FrP2IO8 (C2/m), V_P center; ML-r2SCAN with HSE06 band edges (remark: further charges may be stable); (+/0) CTL above the VBM: 1.2 eV
Ag2ZnSnTe4 (I-4), Zn on Ag's site, in the growth that favours it most; ML-r2SCAN with HSE06 band edges (remark: further charges may be stable); defect formation enthalpy with the Fermi energy at midgap: 0.4 eV
PbTiO3/K0.5Ag0.5Nb0.25Sb0.75O3 interface on BaTiO3(001); an ML model of a dielectric-dependent hybrid+SOC (remark: this method failed a lab check); VBM of PbTiO3 relative to K0.5Ag0.5Nb0.25Sb0.75O3: 1.0 eV
amorphous indium hafnium zirconium oxide (Hf/(In+Hf+Zr) = 0.31, Zr/(In+Hf+Zr) = 0.25); ML-r2SCAN+rVV10 (remark: a learned potential made the glass); mass density ρ_m: 7.3 g/cc
Na2U2InAgBr12 (P3_1); ML-r2SCAN+U; estimated energy band gap: 1.4 eV
Mo3Rh2 (R-3m), Rh vacancy diffusion, path: the easiest; ML-r2SCAN on a learned potential's paths; diffusion energy barrier: 1.7 eV
ML ZrS2/NbSe2; ML-r2SCAN+rVV10 with HSE06 band edges (remark: this method failed a lab check); n-type Schottky barrier height: 0.7 eV
Ti2RhIrAs2 (Pm), N on As's site, in the growth that favours it most; ML-r2SCAN with HSE06 band edges (remark: further charges may be stable); defect formation enthalpy with the Fermi energy at midgap: 5.9 eV